## CaNi4Sb8Sr3 [Amm2]
ML-r2SCAN results
absorption of a small sphere in water (700 to 1350 nm): 7.55 μm²/μm³

## IrMoTiW [F-43m]
ML-r2SCAN results
absorption of a small sphere in water (700 to 1350 nm): 3.23 μm²/μm³

## PtSbSc2 [Immm]
ML-r2SCAN+rVV10 results
absorption of a small sphere in water (700 to 1350 nm): 6.46 μm²/μm³

## BaSnAu2Bi2 [P-3m1]
ML-r2SCAN+rVV10 results
absorption of a small sphere in water (700 to 1350 nm): 3.39 μm²/μm³

## Ca3FeIn8O4V4 [R-3m]
ML-r2SCAN+U results
absorption of a small sphere in water (700 to 1350 nm): 4.52 μm²/μm³

## CuSbSe [Cm]
ML-r2SCAN+rVV10 results
absorption of a small sphere in water (700 to 1350 nm): 4.27 μm²/μm³

## Zn2Ge5Sn [Immm]
ML-r2SCAN results
absorption of a small sphere in water (700 to 1350 nm): 2.95 μm²/μm³

## Co4Pd4Sn [I4/m]
ML-r2SCAN results
absorption of a small sphere in water (700 to 1350 nm): 3.99 μm²/μm³

## AlNiZn2 [Pmmn]
ML-r2SCAN results
absorption of a small sphere in water (700 to 1350 nm): 6.39 μm²/μm³

## Al4In [I4/m]
ML-r2SCAN results
absorption of a small sphere in water (700 to 1350 nm): 0.96 μm²/μm³

## Ag7O11P [Fmm2]
ML-r2SCAN results
absorption of a small sphere in water (700 to 1350 nm): 8.7 μm²/μm³

## Fe3NiPt2 [C2/m]
ML-r2SCAN results
absorption of a small sphere in water (700 to 1350 nm): 4.56 μm²/μm³

## CTi2 [P-3m1]
ML-r2SCAN results
absorption of a small sphere in water (700 to 1350 nm): 7.49 μm²/μm³

## Ni5Pd [Cmmm]
ML-r2SCAN results
absorption of a small sphere in water (700 to 1350 nm): 3.20 μm²/μm³

## AlMg3Pt12 [P4/mmm]
ML-r2SCAN results
absorption of a small sphere in water (700 to 1350 nm): 4.65 μm²/μm³

## Co3Fe2Ga2Ni4V2 [Pn-3m]
ML-r2SCAN results
absorption of a small sphere in water (700 to 1350 nm): 3.79 μm²/μm³

## Al8Er3Fe3Pd7Zr3 [C2/c]
ML-r2SCAN results
absorption of a small sphere in water (700 to 1350 nm): 5.06 μm²/μm³

## La3Pt3Sr [R-3]
ML-r2SCAN results
absorption of a small sphere in water (700 to 1350 nm): 7.17 μm²/μm³

## C2ThTi3 [R-3m]
ML-r2SCAN results
absorption of a small sphere in water (700 to 1350 nm): 6.27 μm²/μm³

## Mg2NiSc [Cmcm]
ML-r2SCAN results
absorption of a small sphere in water (700 to 1350 nm): 5.51 μm²/μm³

## Ca2Fe3Pd [R-3m]
ML-r2SCAN results
absorption of a small sphere in water (700 to 1350 nm): 5.06 μm²/μm³

## CuNi3Pd12 [R-3m]
ML-r2SCAN results
absorption of a small sphere in water (700 to 1350 nm): 3.20 μm²/μm³

## Mn3InTc4Ge2C2 [P4/nmm]
ML-r2SCAN results
absorption of a small sphere in water (700 to 1350 nm): 4.25 μm²/μm³

## Bi3Ir5 [Amm2]
ML-r2SCAN results
absorption of a small sphere in water (700 to 1350 nm): 3.32 μm²/μm³